Estimated by a model fitted to DFT

Task: estimate the ML-estimated r2SCAN+rVV10 result for P42/mnm MgH2(100) on Fm-3m TmN(100).
Answer: work of separation 0.7 J/m²

Task: estimate the ML-estimated r2SCAN+rVV10 result for a cubic LaRh2 (110)/cubic antiperovskite Ca3PN (110) junction (remark: this method failed a lab check: work of separation).
Answer: work of separation 1.93 J/m²

Task: estimate the ML-estimated r2SCAN+rVV10 result for a hcp Tl (0001)/rhombohedral NiS (11-20) junction.
Answer: work of separation 1.09 J/m²

Q: What does ML-estimated r2SCAN+rVV10 give for an orthorhombic VB (010)/tetragonal InBi (001) junction?
A: The work of separation is 2.49 J/m².

Task: estimate the ML-estimated r2SCAN+rVV10 result for a hexagonal AlN (0001)B/cubic CsH (100) junction.
Answer: work of separation 1.4 J/m²

Q: What does ML-estimated r2SCAN+rVV10 give for an Al3Sc (111) coating on CaF2 (110) (remark: this method failed a lab check: a work of adhesion's change between two substrates)?
A: The work of separation is 0.58 J/m².

Q: What does ML-estimated r2SCAN+rVV10 give for Ce(111) on C-ended Ti3AlC(001) (antiperovskite structure) (remark: this method has passed no lab check, and failed one on pairs that react)?
A: The work of separation is 2.72 J/m².

Q: What does ML-estimated r2SCAN+rVV10 give for an α-Ta (100)/tetragonal Y2Ge2O7 (001) junction (remark: this method failed a lab check: work of separation)?
A: The work of separation is 2.96 J/m².

Task: estimate the ML-estimated r2SCAN+rVV10 result for a tetragonal FePt (001)/cubic LaS (100) junction.
Answer: work of separation 1.89 J/m²

Q: What does ML-estimated r2SCAN+rVV10 give for a cubic Pd3Sn (100)/cubic SrTl (110) junction?
A: The work of separation is 2.67 J/m².

Task: estimate the ML-estimated r2SCAN+rVV10 result for a Sc (0001) coating on N-terminated Ti3AlN (111) (remark: this method has passed no lab check, and failed one on pairs that react).
Answer: work of separation 3.8 J/m²

Task: estimate the ML-estimated r2SCAN+rVV10 result for an orthorhombic Pd3S (001)/orthorhombic BaAu2P4 (001) junction (remark: this method failed a lab check: work of separation).
Answer: work of separation 2.18 J/m²

Q: What does ML-estimated r2SCAN+rVV10 give for P4/mmm FePt(101) on P-3m1 Ag2F(01-11)?
A: The work of separation is 1.97 J/m².

Q: What does ML-estimated r2SCAN+rVV10 give for a Zn (0001) coating on B-terminated VB2 (0001) (remark: this method has passed no lab check, and failed one on pairs that react)?
A: The work of separation is 1.79 J/m².

Task: estimate the ML-estimated r2SCAN+rVV10 result for a hexagonal Hf (0001)/bcc Nb (111) junction.
Answer: work of separation 3.91 J/m²

Task: estimate the ML-estimated r2SCAN+rVV10 result for a monoclinic PbTi3O7 (001)/tetragonal CuInS2 (101) junction.
Answer: work of separation 0.62 J/m²

Task: estimate the ML-estimated r2SCAN+rVV10 result for a cubic Ba3SnO (110)/antifluorite Rh2P (110) junction.
Answer: work of separation 1.57 J/m²

Task: estimate the ML-estimated r2SCAN+rVV10 result for a cubic ZrB12 (100)/hexagonal LaGa2 (0001) junction.
Answer: work of separation 3.03 J/m²

Q: What does ML-estimated r2SCAN+rVV10 give for a cubic BaMoO3 (110)/cubic CaF2 (110) junction (remark: this method failed a lab check: work of separation)?
A: The work of separation is 1.22 J/m².

Task: estimate the ML-estimated r2SCAN+rVV10 result for a fcc Co (111)/hexagonal ScB2 (0001) junction.
Answer: work of separation 5.35 J/m²

Task: estimate the ML-estimated r2SCAN+rVV10 result for a rhombohedral IrF3 (01-12)/orthorhombic AlGaN2 (010) [wurtzite (10-10)] junction.
Answer: work of separation 1.57 J/m²

Q: What does ML-estimated r2SCAN+rVV10 give for a hexagonal Ti (10-10)/orthorhombic Si2CN4 (100) junction (remark: this method failed a lab check: work of separation)?
A: The work of separation is 2.87 J/m².

Q: What does ML-estimated r2SCAN+rVV10 give for a tetragonal CuGaS2 (110)/cubic GaSb (110) junction?
A: The work of separation is 0.5 J/m².

Q: What does ML-estimated r2SCAN+rVV10 give for an ilmenite-type CaSnO3 (01-12)/orthorhombic RuAs2 (001) junction?
A: The work of separation is 1.71 J/m².

Task: estimate the ML-estimated r2SCAN+rVV10 result for Fm-3m ScSb(100) on P-62m TaN(10-11).
Answer: work of separation 1.8 J/m²

Task: estimate the ML-estimated r2SCAN+rVV10 result for Im-3m Mo(111) on I4/mmm Tb2O2Te(103) (remark: this method failed a lab check: work of separation).
Answer: work of separation 1.91 J/m²

Task: estimate the ML-estimated r2SCAN+rVV10 result for an orthorhombic ZrPtGe (101)/AlB2-type ThNi2 (0001) junction.
Answer: work of separation 3.8 J/m²

Q: What does ML-estimated r2SCAN+rVV10 give for a cubic Li2AgSb (110)/tetragonal MnF2 (100) junction?
A: The work of separation is 1.16 J/m².

Task: estimate the ML-estimated r2SCAN+rVV10 result for a hexagonal Cr2AlC (10-10)/hexagonal AuSn (10-10) junction.
Answer: work of separation 1.4 J/m²

Q: What does ML-estimated r2SCAN+rVV10 give for an orthorhombic PtGe2 (110)/hexagonal NaO (10-10) junction (remark: this method failed a lab check: work of separation)?
A: The work of separation is 0.98 J/m².

Q: What does ML-estimated r2SCAN+rVV10 give for P63/mcm Ti5Si3(10-10) on F-43m TiNiSn(110) (remark: this method failed a lab check: work of separation)?
A: The work of separation is 3.77 J/m².

Q: What does ML-estimated r2SCAN+rVV10 give for a trigonal SrSb2O6 (10-12)/tetragonal CaHCl (001) junction?
A: The work of separation is 0.6 J/m².